{"compound": "β-AlGaO3/β-Al0.5In0.5GaO3 on β-Al0.5In0.25Ga1.25O3(010)", "method": "an ML model of a dielectric-dependent hybrid with spin–orbit coupling", "remark": "this method failed a lab check", "electron barrier from the first layer into the second [eV]": -1.15}